Estimates for ideal, clean interfaces

Formula  Theory  Remark  Work of separation [J/m²]
BN(0001) [P63/mmc]/ZnPdF6(0001) [R-3]  surrogate r2SCAN+rVV10  -  0.67
Fm-3m Co2FeSi(111) on Cmcm Pd3Te2(021)  surrogate r2SCAN+rVV10  -  3.26
Dy(10-10) [P63/mmc]/Cr2AlC(0001) [P63/mmc]  surrogate r2SCAN+rVV10  -  3.37
KZnF3(100) [Pm-3m]/RbLuS2(0001) [R-3m]  surrogate r2SCAN+rVV10  -  0.33
LiPd(10-11) [P-6m2]/Al2O3(0001) [R-3c]  surrogate r2SCAN+rVV10  this method failed a lab check: work of separation  2.05
Cu(111) [Fm-3m]/Ru2B3(10-11) [P63/mmc]  surrogate r2SCAN+rVV10  -  3.69
Na(110) on TaB(101) (CrB structure)  surrogate r2SCAN+rVV10  this method has passed no lab check, and failed one on pairs that react  1.37
LaCu2(10-11) [P6/mmm]/BaO2(110) [I4/mmm]  surrogate r2SCAN+rVV10  this method failed a lab check: work of separation  0.83
InP(110) [F-43m]/CdGeAs2(101) [I-42d]  surrogate r2SCAN+rVV10  -  0.76
MgCu2(110) [Fd-3m]/HfSi2(010) [Cmcm]  surrogate r2SCAN+rVV10  -  3.41
Al2O3(01-12) [R-3c]/Ca3BiN(100) [Pm-3m]  surrogate r2SCAN+rVV10  -  1.62
Na(110) [Im-3m]/Ti2AlN(10-10) [P63/mmc]  surrogate r2SCAN+rVV10  -  0.78